Estimates for ideal, clean interfaces

Pm-3m VTc(111) on Fm-3m CaF2(111) by ML-estimated r2SCAN+rVV10 (remark: this method failed a lab check: work of separation) => work of separation 0.74 J/m²
TiCoSb(100)/Sr3Sn2O7(100) by ML-estimated r2SCAN+rVV10 => work of separation 1.4 J/m²
Co2AlSi2(0001)/KBr(100) by ML-estimated r2SCAN+rVV10 (remark: this method failed a lab check: work of separation) => work of separation 0.36 J/m²
Nb5Te4(100)/SrBi2O4(100) by ML-estimated r2SCAN+rVV10 (remark: this method failed a lab check: work of separation) => work of separation 0.2 J/m²
NdPt2(110)/LaMg(110) by ML-estimated r2SCAN+rVV10 => work of separation 2.77 J/m²
NbIr(100)/Nb3Te(111) by ML-estimated r2SCAN+rVV10 => work of separation 5.26 J/m²
Ta(110)/Sr-terminated cubic perovskite-structured SrMoO3(001) by ML-estimated r2SCAN+rVV10 (remark: this method has passed no lab check, and failed one on pairs that react) => work of separation 1.74 J/m²
MoC(10-10)/Nb3B2(111) by ML-estimated r2SCAN+rVV10 => work of separation 5.23 J/m²
ZnO(10-10)/InNbO4(010) by ML-estimated r2SCAN+rVV10 => work of separation 1.78 J/m²
Pm-3m LaPb3(110) on Pm-3m LaPd3(100) by ML-estimated r2SCAN+rVV10 => work of separation 2.48 J/m²
RuAl(110)/AgYTe2(101) by ML-estimated r2SCAN+rVV10 (remark: this method failed a lab check: work of separation) => work of separation 1.83 J/m²
Rb2Se(110)/SrHfO3(001) by ML-estimated r2SCAN+rVV10 => work of separation 0.85 J/m²
cubic CdSe(110)/Sr3GeO(100) by ML-estimated r2SCAN+rVV10 => work of separation 1.08 J/m²
TeO2(100)/Cr2O3(10-11) by ML-estimated r2SCAN+rVV10 => work of separation 0.76 J/m²
AlF3(01-12)/Sr4P2O(001) by ML-estimated r2SCAN+rVV10 => work of separation 0.7 J/m²
Ti3SiC2(0001)/LaH2(111) by ML-estimated r2SCAN+rVV10 => work of separation 2.61 J/m²
SrPd5(10-10)/YGe(001) by ML-estimated r2SCAN+rVV10 => work of separation 3.65 J/m²
R-3m NaHoS2(0001) on Fd-3m C(111) by ML-estimated r2SCAN+rVV10 => work of separation 0.49 J/m²
InTe(111)/Gd2BiO2(103) by ML-estimated r2SCAN+rVV10 => work of separation 0.74 J/m²
Ag(100)/MoB(001) by ML-estimated r2SCAN+rVV10 => work of separation 2.5 J/m²
Zr3Te(110)/Ca(110) by ML-estimated r2SCAN+rVV10 => work of separation 1.73 J/m²
Ta3B2(110)/DyH2(111) by ML-estimated r2SCAN+rVV10 => work of separation 2.83 J/m²
Ti4O5(100)/CaMg2As2(10-11) by ML-estimated r2SCAN+rVV10 (remark: this method failed a lab check: work of separation) => work of separation 1.12 J/m²
Ru2B3(10-12)/MnPt(001) by ML-estimated r2SCAN+rVV10 => work of separation 4.57 J/m²
Rh(001) on N-ended Ta2N(11−21) (ε-Fe2N structure) by ML-estimated r2SCAN+rVV10 (remark: this method has passed no lab check, and failed one on pairs that react) => work of separation 3.82 J/m²
Sc(0001) on V-ended SrVO3(001) (cubic perovskite structure) by ML-estimated r2SCAN+rVV10 (remark: this method has passed no lab check, and failed one on pairs that react) => work of separation 3.62 J/m²
Fm-3m Co(100) on C2/c LuNbO4(110) by ML-estimated r2SCAN+rVV10 (remark: this method failed a lab check: work of separation) => work of separation 1.03 J/m²
Hf(0001)/SrTa4O11(10-12) by ML-estimated r2SCAN+rVV10 (remark: this method failed a lab check: work of separation) => work of separation 2.77 J/m²
WC(10-11)/tetragonal GeO2(100) by ML-estimated r2SCAN+rVV10 (remark: this method failed a lab check: work of separation) => work of separation 2.76 J/m²
In(101)/IrAs3(100) by ML-estimated r2SCAN+rVV10 (remark: this method failed a lab check: work of separation) => work of separation 1.52 J/m²
I-42m Cu2ZnGeS4(110) on Cmcm Ta3N5(001) by ML-estimated r2SCAN+rVV10 => work of separation 1.05 J/m²
Mo(110)/β-YF3-structured YF3(001) by ML-estimated r2SCAN+rVV10 (remark: this method failed a lab check: a work of adhesion's change between two substrates) => work of separation 0.88 J/m²